# Machine-learning estimates for possibly hypothetical materials

Ca2RhNiGa [Imm2], (010) surface; ML-DFT-r2SCAN; work function 2.25 eV
monoclinic BaY(BO3)2 [C2/c], (112) surface; ML-DFT-r2SCAN; work function 6.04 eV